At the ML-r2SCAN level, Hf₃Ti₂GeB₈ (P6̄m2, hexagonal) shows an electrical resistivity at 300 K of 12.4 μΩ-cm.
According to ML-r2SCAN, Y2ReFe3 (P63/mmc) has an electrical resistivity at 300 K of 86 μΩ-cm.